Properties predicted by machine learning for real and hypothetical materials (not simulated directly)

Compound  Space group  System  Functional  Surface formation energy [J m-2]
(101)-oriented monoclinic As₄O₃S₆ surface  C2  -  ML-r²SCAN+D4  0.20
(001)-oriented orthorhombic CrCu₂Pd₃Te₂ surface  Amm2  -  ML-r²SCAN  0.27
(010)-oriented triclinic Ba₂Hf₂O₂₀Ru₄Zr₃ surface  P1  -  ML-r²SCAN  1.06
(0001)-oriented trigonal AlInSTe surface  P3m1  -  ML-r²SCAN+rVV10  0.11
(101̄0)-oriented hexagonal ILiO₃ surface  P6₃  -  ML-r²SCAN  0.38
(100)-oriented cubic Ru₅Sr₆ surface  Fm3̄m  -  ML-r²SCAN  0.46
(112̄0)-oriented trigonal CuS₂Sc surface  P3m1  -  ML-r²SCAN  0.69
(112)-oriented orthorhombic BaMgSe₂ surface  Pnma  -  ML-r²SCAN  0.47
MgAgSb  Pnma  (011) surface  ML-r²SCAN  0.50
(100)-oriented tetragonal F₇Na₃Sr₂ surface  I4/mmm  -  ML-r²SCAN  0.42
Y3Ga4IrPd8  R-3m  (0001) surface  ML-r²SCAN  1.32
(11̄1)-oriented triclinic C₁₆MoO₄₈Zr₇ surface  P1̄  -  ML-r²SCAN  0.62